Machine-learning estimates, not calculations

Formula; Theory; Remark; Result
WN(0001)/ScSb(100) stack; ML-r2SCAN+rVV10; -; work of separation (WoS) 3.04 J/m²
CoGe(100)/LaN(100) stack; ML-r2SCAN+rVV10; this method failed a lab check: work of separation; work of separation (WoS) 2.38 J/m²
Al(100)/ScRh3(100) stack; ML-r2SCAN+rVV10; -; work of separation (WoS) 6.23 J/m²
TbTe(100)/Ra(110) stack; ML-r2SCAN+rVV10; -; work of separation (WoS) 0.82 J/m²
Re(0001) on Cu2O(111) (cuprite structure); ML-r2SCAN+rVV10; this method failed a lab check: a work of adhesion's change between two substrates; interfacial cleavage energy 2.89 J/m²
Cmcm NiB(010) on Pbcn Rh2S3(001); ML-r2SCAN+rVV10; this method failed a lab check: work of separation; work of separation (WoS) 1.76 J/m²
LuRh2(111)/V2AlC(0001) stack; ML-r2SCAN+rVV10; -; work of separation (WoS) 5.15 J/m²
Ta5N6(0001)/α-W(100) stack; ML-r2SCAN+rVV10; -; work of separation (WoS) 2.97 J/m²
tetragonal MoO2(100)/Ag(100) stack; ML-r2SCAN+rVV10; -; work of separation (WoS) 0.86 J/m²
Ta5B6(010)/PdCu3(110) stack; ML-r2SCAN+rVV10; -; work of separation (WoS) 3.81 J/m²
Au(100)/Ba3MgNb2O9(0001) stack; ML-r2SCAN+rVV10; this method failed a lab check: work of separation; work of separation (WoS) 0.9 J/m²
Cmc21 Cs2S3(110) on Pmn21 Cu3PSe4(010); ML-r2SCAN+rVV10; -; work of separation (WoS) 0.35 J/m²
HfRu(110)/BaO(100) stack; ML-r2SCAN+rVV10; this method failed a lab check: work of separation; work of separation (WoS) 1.12 J/m²
Yb(111)/Sn(101) stack; ML-r2SCAN+rVV10; -; work of separation (WoS) 1.84 J/m²
Ce(111)/Ti-ended Ti2SC(0001) stack; ML-r2SCAN+rVV10; this method has passed no lab check, and failed one on pairs that react; interfacial cleavage energy 2.9 J/m²
Nb21S8(100)/YN(100) stack; ML-r2SCAN+rVV10; this method failed a lab check: work of separation; work of separation (WoS) 2.07 J/m²